Surrogate-model predictions

crystal, space group, case, method, remark, result
A-La2O3, -, V(La)–C(O) pair, surrogate HSE06, -, "binding energy Eb ((C(O)-V(La))^{-} from C(O)^{2+} + V(La)^{3-}, > 0 is attractive) 2.27 eV"
Si, -, Se(Si)–Co(Si) pair, ML-estimated HSE06, -, "binding energy Eb ((Co(Si)-Se(Si))^{+} from Co(Si)^{0} + Se(Si)^{+}, > 0 is attractive) 1.45 eV"
bixbyite In2O3, Ia-3, Mn on In's site next to interstitial H, estimated HSE06, -, "binding energy Eb (EF at the CBM, > 0 is attractive) 0.23 eV"
InGaZnO4, P2/m, "Be on Ga's site next to Sn on In's site, an ordered alloy", ML-predicted HSE06, shallow levels aren't counted, charge-state transition level (2+/+) referenced to the VBM 0.01 eV
MgO, -, Ga(Mg)–Be(Mg) pair, estimated HSE06, shallow levels aren't counted, charge-state transition level (+/-) referenced to the VBM 5.36 eV
WSe2, "P6_3/mmc, no. 194", "interstitial vanadium diffusion, bulk 2H, q=+3", ML-predicted HSE06, -, migration barrier 1.37 eV
ZrSiO4, "I4_1/amd, no. 141", "interstitial C diffusion, zircon-type, q=+2", estimated r2SCAN, -, migration barrier 1.73 eV
C, "Fd-3m, no. 227", "migration of the Se(C)–V(C) pair, diamond-cubic, q=-1", ML-predicted r2SCAN, -, migration barrier 8.27 eV
BN, "F-43m, no. 216", La(B)–Cl(N) pair, ML-HSE06, -, "binding energy Eb (EF at the CBM, > 0 is attractive) 1.19 eV"
rutile SnO2, -, F(i)–Si(Sn) pair, ML-HSE06, shallow levels aren't counted, charge-state transition level (+/0) referenced to the VBM 0.51 eV
alpha-SnO, P4/nmm, In on Sn's site next to Ti on Sn's site, ML-predicted HSE06, -, "binding energy Eb (EF at midgap, > 0 is attractive) -0.01 eV"
CaF2, "Fm-3m, no. 225", "interstitial As diffusion, fluorite-type, q=-1", ML-estimated HSE06, -, migration barrier 0.62 eV
CdTe, F-43m, "Cu migration by the vacancy mechanism, zinc-blende, on Cd's site, paired with a vacancy of Cd, charge -2", ML-predicted r2SCAN, -, migration barrier 1.25 eV
wurtzite BeO, "P6_3mc, no. 186", Mo(Be)–Ge(Be) pair, ML-predicted HSE06, -, "binding energy Eb ((Ge(Be)-Mo(Be))^{4-} from Ge(Be)^{2-} + Mo(Be)^{2-}, > 0 is attractive) 0.19 eV"
m-HfO2, -, F(i)–Si(O) pair, ML-predicted HSE06, -, "binding energy Eb ((Si(O)-F(i))^{3+} from Si(O)^{4+} + F(i)^{-}, > 0 is attractive) 2.54 eV"
ZnSe, F-43m, "Sn migration by the interstitial mechanism, zinc-blende, charge +2", ML-HSE06, -, migration barrier 1 eV
ZnO, -, "interstitial Sn diffusion, q=0", estimated HSE06, -, migration barrier 0.96 eV
cubic Y2O3, Ia-3, Na on Y's site next to interstitial C, estimated HSE06, shallow levels aren't counted, charge-state transition level (-/2-) under the CBM 2.01 eV
GaN, -, Sn(Ga)–Si(N) pair, ML-HSE06, -, "binding energy Eb ((Si(N)-Sn(Ga))^{4+} from Si(N)^{3+} + Sn(Ga)^{+}, > 0 is attractive) -0.71 eV"
wurtzite AlN, P63mc, Si on N's site next to Y on Al's site, estimated HSE06, shallow levels aren't counted, charge-state transition level (4+/3+) referenced to the VBM 0.46 eV
4H-SiC, -, Na(i)–V(Si) pair, ML-HSE06, shallow levels aren't counted, charge-state transition level (2-/3-) referenced to the VBM 2.48 eV
CoSi2, "Fm-3m, no. 225", "migration of the Bi(Si)–V(Si) pair, fluorite-type", ML-predicted r2SCAN, -, migration barrier 2.31 eV
sinoite (Si2N2O), -, Se(N)–C(N) pair, estimated HSE06, -, "binding energy Eb (EF at the CBM, > 0 is attractive) -0.35 eV"
low quartz (SiO2), -, Mg(Si)–K(Si) pair, ML-estimated HSE06, shallow levels aren't counted, charge-state transition level (-/2-) referenced to the VBM 3.78 eV
rutile TiO2, P42/mnm, Al on Ti's site next to W on Ti's site, ML-estimated HSE06, -, "binding energy Eb (neutral pair from neutral constituents, > 0 is attractive) 2.9 eV"
Al2O3, R-3c, "Fe migration by the interstitial mechanism, corundum, charge 0", ML-estimated HSE06, -, migration barrier 1.92 eV
Ge, -, Co(i)–P(Ge) pair, ML-estimated HSE06, -, "binding energy Eb ((P(Ge)-Co(i))^{0} from P(Ge)^{+} + Co(i)^{+} + 2 e⁻, > 0 is attractive) -0.11 eV"
β-Si3N4, "P6_3/m, no. 176", V(N)–Lu(Si) pair, ML-estimated HSE06, shallow levels aren't counted, charge-state transition level (-/2-) under the CBM 1.89 eV
Ga2O3, "C2/m, no. 12", "interstitial C diffusion, β-phase, q=+2", ML-r2SCAN, -, migration barrier 1.14 eV
hexagonal GeO2, -, Na(i)–V(Ge) pair, ML-estimated HSE06, -, "binding energy Eb ((V(Ge)-Na(i))^{0} from V(Ge)^{-} + Na(i)^{+}, > 0 is attractive) 2.32 eV"
AlAs, -, Si(As)–K(Al) pair, ML-HSE06, -, "binding energy Eb ((K(Al)-Si(As))^{+} from K(Al)^{2+} + Si(As)^{-}, > 0 is attractive) 1.11 eV"
ZrO2, "P4_2/nmc, no. 137", "interstitial Ge diffusion, tetragonal, q=0", estimated r2SCAN, -, migration barrier 1.27 eV